Estimates, from a fitted model

Columns: ML-estimated ionization potential I_p [electronvolts]; ML-estimated polycrystalline bulk modulus [GPa]
MoN2O2F4 is 9.9 13
GeH6CNCl3 is 7.3 10
LaCd3Ga3P6 is 5.1 68
W4La7N15 is 5.3 120
NiS4C4HgN4 is 7.0 14
AlLa2N3 is 3.7 130
TlCuTe is 4.6 32
Cs3NaH4 is 3.7 10
In2Hf3S9 is 6.6 42
SnCu3CaSe6O18 is 7.2 36
NiCSO is 6.7 25
Sr3KI6Br is 6.7 18
PtI2 (platinum(II) iodide) (C2/m) is 5.7 21
LaRbO3 is 4.2 63
P63mc Zn0.95Pb1.05O2 is 5.6 63
BeRbSb is 3.1 30